Au₂Fe₄Co₁₃ [R3m, no. 160] / ML-r2SCAN / transport spin polarisation: 82 %
Ti25Al6Zn4Cr5 [Pbcn] / ML-r2SCAN / transport spin polarisation: -2 %
Fe2CuIn [I4/mmm] / ML-r2SCAN / transport spin polarisation: 67 %
pyrochlore Ca₂Ru₂O₇ / ML-r2SCAN / transport spin polarisation: 4 %
SnFePt₄Al₂ [R-3m, no. 166] / ML-r2SCAN / transport spin polarisation: 29 %
Co3Ni10Ir2Pt5 [P3m1] / ML-r2SCAN / transport spin polarisation: 35 %
Ca₂LaV₂Ni₉Ir₃ [P-1, no. 2] / ML-r2SCAN / transport spin polarisation: 6 %
CoGe₆Ba [P4/mmm, no. 123] / ML-r2SCAN / transport spin polarisation: 19 %
Hf₂MnCoIr₂Al₂ [P-4m2, no. 115] / ML-r2SCAN / transport spin polarisation: 43 %
MoMn2Fe [F-43m] / ML-r2SCAN / transport spin polarisation: 2 %
V2O3F [Pmn21] / ML-r2SCAN+U / transport spin polarisation: 100 %
La₃Mg₂Mo₂ [C2/m, no. 12] / ML-r2SCAN / transport spin polarisation: 4 %